compound	space group	system	theory	ionization energy [eV]
ZrThS4(101) slab	I4_1/acd, tetragonal	-	ML-r2SCAN	6.34
MgSe	F-43m	(110) surface	ML-r2SCAN	6.48
SnCdAg2Se2Te2(100) slab	C2, monoclinic	-	ML-r2SCAN+rVV10	5.20
VLi2NaO4(31-2) slab	C2/c, monoclinic	-	ML-r2SCAN	6.06
LaSnSe3	P21/c	(11-2) surface	ML-r2SCAN+rVV10	5.31
IrPO4(100) slab	P4/nmm, tetragonal	-	ML-r2SCAN+rVV10	6.40
Cd2ZnRa3O6(01-18) slab	R3m, rhombohedral	-	ML-r2SCAN	3.63
Sn2WMgO6(021) slab	Cmmm, orthorhombic	-	ML-r2SCAN+rVV10	5.50
LuBaLiO3(110) slab	Cmcm, orthorhombic	-	ML-r2SCAN	3.75
Ga3Na3S2O12(110) slab	Ia-3d, cubic	-	ML-r2SCAN	5.79
Hf3SrO7(10-2) slab	P2_1/m, monoclinic	-	ML-r2SCAN	6.14
U3Ba2O11(001) slab	Cm, monoclinic	-	ML-r2SCAN	5.77